README: all listed values are machine-learned estimates of what the stated method would give and should not be cited as calculations or measurements. Some random noise has been added.

Property: complex binding energy (sum of the two neutral formation energies minus that of the neutral pair); system: one As atom in place of a host O atom and the Zr_i defect in adjacent positions in the MgO lattice; surrogate HSE06 value: 6.5 eV.
Note on the Pt(111)-on-rhenium trioxide-type ReO3(110) interface carrying an amount of Cl equivalent to 0.54 ML (remark: not checked against measurements): film-substrate work of separation (including relaxation, with the impurity remaining on the surface where it is more stable) with surrogate r2SCAN is 0.1 J/m².
Here the pair binding energy for a single N atom replacing C and Na at an interstitial site side by side in 3C-SiC (remark: all defects neutral) is given by surrogate HSE06 as 1.4 eV.
Our surrogate r2SCAN estimate of the interfacial segregation energy (energy at the preferred interface site, taking the semiconductor interior as zero) for Er on Si(001) with a substitutional C atom at the interface (remark: an idealized interface) is -1.29 eV.
